Crystal, Symmetry, Theory, Result
Y2SeS2, Cmc21, ML-r²SCAN+rVV10 shifted to the HSE06 gap, refractive index at long wavelengths 2.49
CuMgSi4O10, #130, ML-r²SCAN+U, Curie Weiss temperature 1 K
CoAl2TeO8, Cmmm, ML-r²SCAN+U, formation energy with spin-orbit coupling -2.02 eV/atom
Y4Pd7Ru3Pt27, #156, ML-r2SCAN, interband ε2 (5 eV) 6.29